Estimated by a model fitted to DFT

surrogate r²SCAN+rVV10 run on YNiBi (110) on top of BaBiO3 (010) finished: ideal work of separation = 2.9 J/m2
surrogate r²SCAN+rVV10 run on TmAu (110) on top of Ar (100) (remark: this method failed a lab check: work of separation) finished: ideal work of separation = 0.2 J/m2